formula	space group	case	method	surface energy [J/m2]
Na2Cd3SnO6	C2/m	(001) surface	ML-r²SCAN	0.97